Approximate values from a learned model for real and hypothetical materials (not simulated directly).

EuGd2O4Cl in P4/mmm, at T = 300 K by ML-DFT-r2SCAN => isotopically pure lattice thermal conductivity 6.0 W/(m·K)
ThCu6Sn5O13 in Cmc21 by ML-DFT-r2SCAN => average LTC at 300 K excluding isotope scattering, from r2SCAN Boltzmann transport calculations 2.02 W/(m·K)
Li5SbSe in I41md by ML-r2SCAN+rVV10 => average LTC at 300 K excluding isotope scattering, from r2SCAN Boltzmann transport calculations 2.12 W/(m·K)
HfZrIr2Sb2 in Cc, at T = 300 K by ML-DFT-r2SCAN => isotopically pure lattice thermal conductivity 11.7 W/(m·K)
Cs3Al3OSe4S in P-1 by ML-DFT-r2SCAN => average LTC at 300 K excluding isotope scattering, from r2SCAN Boltzmann transport calculations 0.45 W/(m·K)
monocalcium ferrite in Cmce, at T = 300 K by ML-r2SCAN+U => isotopically pure lattice thermal conductivity 6.1 W/(m·K)
C16H18O2 in Fdd2, temperature: 300 by ML-DFT-r2SCAN => average LTC at 300 K excluding isotope scattering, from r2SCAN Boltzmann transport calculations 1.44 W/(m·K)
Sr2SiO4 in P-3m1, at 300 K by ML-DFT-r2SCAN => isotopically pure lattice thermal conductivity 2.29 W/(m·K)
NaAlWSiN4 in R3m, temperature: 300 by ML-DFT-r2SCAN => average LTC at 300 K excluding isotope scattering, from r2SCAN Boltzmann transport calculations 84 W/(m·K)
CdIn2SiP4 in I-42m by ML-r2SCAN+rVV10 => average LTC at 300 K excluding isotope scattering, from r2SCAN Boltzmann transport calculations 18.5 W/(m·K)
C8H20Br2CoO6 in P-1, temperature: 300 by ML-r2SCAN+rVV10 => average LTC at 300 K excluding isotope scattering, from r2SCAN Boltzmann transport calculations 1.29 W/(m·K)
KAlSi2O6 in C2/c, temperature: 300 by ML-DFT-r2SCAN => average LTC at 300 K excluding isotope scattering, from r2SCAN Boltzmann transport calculations 9.2 W/(m·K)
ScIrF6 in R-3, at T = 300 K by ML-r2SCAN+U => isotopically pure lattice thermal conductivity 6.5 W/(m·K)
Ba6Sr6Se5S5O2 in C2/m, at T = 300 K by ML-r2SCAN+rVV10 => isotopically pure lattice thermal conductivity 2.87 W/(m·K)
SrBiCuSe3 in P21/m, at T = 300 K by ML-r2SCAN+rVV10 => isotopically pure lattice thermal conductivity 1.11 W/(m·K)
Sm2OSeF2 in P63/m, at T = 300 K by ML-DFT-r2SCAN => isotopically pure lattice thermal conductivity 3.5 W/(m·K)
Lu4AsP3 in Amm2 by ML-DFT-r2SCAN => average LTC at 300 K excluding isotope scattering, from r2SCAN Boltzmann transport calculations 11.9 W/(m·K)
Mg2Si(P2O7)2 in C2/c, at T = 300 K by ML-r2SCAN+U => isotopically pure lattice thermal conductivity 4.1 W/(m·K)
Ba4In6O13 in Iba2, at T = 300 K by ML-DFT-r2SCAN => isotopically pure lattice thermal conductivity 1.68 W/(m·K)
CsRbZnSiSe4 in C2/c by ML-r2SCAN+rVV10 => average LTC at 300 K excluding isotope scattering, from r2SCAN Boltzmann transport calculations 0.47 W/(m·K)
BaAlH5 in P212121, at 300 K by ML-DFT-r2SCAN => isotopically pure lattice thermal conductivity 3.4 W/(m·K)
Cu2BiAlSe2S2 in C2, at T = 300 K by ML-DFT-r2SCAN => isotopically pure lattice thermal conductivity 2.09 W/(m·K)
nickel(II) chromate in P-1 by ML-DFT-r2SCAN => average LTC at 300 K excluding isotope scattering, from r2SCAN Boltzmann transport calculations 5.3 W/(m·K)
Bi2TeSe2 in R3m, at T = 300 K by ML-r2SCAN+rVV10 => isotopically pure lattice thermal conductivity 1.68 W/(m·K)
lanthanum orthovanadate in Pnc2, at T = 300 K by ML-DFT-r2SCAN => isotopically pure lattice thermal conductivity 2.64 W/(m·K)
TiP2Se6 in R3, at T = 300 K by ML-r2SCAN+rVV10 => isotopically pure lattice thermal conductivity 3.6 W/(m·K)
NdPdBi in F-43m, at T = 300 K by ML-r2SCAN+rVV10 => isotopically pure lattice thermal conductivity 5.3 W/(m·K)
AlInSi3N6 in P-6, temperature: 300 by ML-DFT-r2SCAN => average LTC at 300 K excluding isotope scattering, from r2SCAN Boltzmann transport calculations 67 W/(m·K)
Be2FeScO5 in P21/m, at T = 300 K by ML-r2SCAN+U => isotopically pure lattice thermal conductivity 14.3 W/(m·K)
Ca3ZnO4 in P3121, at T = 300 K by ML-DFT-r2SCAN => isotopically pure lattice thermal conductivity 3.4 W/(m·K)
Co2Ge5S9 in I-4, temperature: 300 by ML-r2SCAN+rVV10 => average LTC at 300 K excluding isotope scattering, from r2SCAN Boltzmann transport calculations 7.2 W/(m·K)
YWN3 in C2/c by ML-DFT-r2SCAN => average LTC at 300 K excluding isotope scattering, from r2SCAN Boltzmann transport calculations 6.9 W/(m·K)